These calculated values have been blurred a little, so none is exact

approximate hybrid DFT (HSE06) gives a N substitutional adjacent to a Zn substitutional (N_Si–Zn_Si) in Si a (1−/0) level relative to the valence band maximum of -0.15 eV.
approximate DFT (r2SCAN) gives H_i migration in hexagonal SiC (P63mc) (4H, singly positive) an Em in the (0 0 1) plane of 0.02 eV.